Estimated by a model fitted to DFT

Crystal; Space group; Case; Functional; Result
monoclinic HfO2; P21/c; vacant Hf site in the first coordination shell of interstitial Na; ML-HSE06; binding energy evaluated at the conduction band's bottom 3.1 eV
Si-I; -; nearest-neighbour configuration of Pd substituting for Si and Bi occupying one Si site; ML-estimated HSE06; binding energy (positive if they attract) (between neutral defects) 0.82 eV
wurtzite AlN; -; Ga substituting for N paired with a vanadium interstitial defect; ML-HSE06; E_bind for Ga_N^{-1} + vanadium_i^{+1} → (Ga_N-vanadium_i)^{0} (energy released on pairing) 2.22 eV
alpha-GaN; -; nearest-neighbour configuration of Li substituting for Ga and Zr on the Ga sublattice; estimated HSE06; binding energy (positive if they attract) (Li_Ga(-2) + Zr_Ga(+1) → Li_Ga–Zr_Ga(-1)) 1.19 eV